Values estimated by a neural network for materials that may not exist

At the ML-r²SCAN level, the (10$\bar{1}$0) hexagonal germanium monoselenide surface [#186] shows a surface energy of 0.21 J/m².
According to ML-r²SCAN+rVV10 with HSE06 band edges, Bi(0001)/NaTaO$_{3}$(120) has an electron barrier of 0.19 eV.
According to ML-r²SCAN+rVV10 with HSE06 band edges, a film of CsAgO(110) (I4/m) on SnS$_{2}$(0001) (P$\bar{3}$m1), lattice match 2 has a valence offset (film less substrate) of 1.29 eV.
According to ML-r²SCAN, orthorhombic SrIn$_{3}$ [#63] has a plasma frequency of 4.44 eV.
According to ML-r²SCAN+U, a neutral V$_{O}$ center in Mn$_{3}$Ga$_{2}$Si$_{3}$O$_{12}$ garnet (O-rich limit) has a defect formation energy of 5.93 eV.
At the ML model of the study of adsorption in HSE06+D4 (starting from r²SCAN+rVV10's structures) level, the (301) surface of CsBaTaS4 [P21/m] shows an adsorption energy of S by HSE06+D4 of 0.56 eV.
At the ML-r²SCAN+rVV10 level, tetragonal Tl$_{2}$CdZrS$_{4}$ [#121] shows a bulk modulus of 32.4 GPa.
At the ML-r²SCAN level, monoclinic RbAlTe$_{2}$ [#12] shows an electronic permittivity by r2SCAN of 4.62.
According to ML-r²SCAN, a Ti$_{2}$AlC contact on AlGaN$_{2}$(0001) has an interface energy of -1.95 J/m².
According to ML-r²SCAN, ScW on amorphous SiO2 (remark: a learned potential made the glass) has a unrelaxed work of separation of 3.22 J/m².
According to ML-r²SCAN, an Y$_{3}$Si$_{5}$ contact on AlN(10$\bar{1}$0) has an interface energy of 1.46 J/m².
At the ML-r²SCAN level, orthorhombic Cs$_{2}$Te$_{2}$O$_{5}$ [#61] (for T = 300 K) shows an isotopically pure lattice thermal conductivity of 0.56 W/(m K).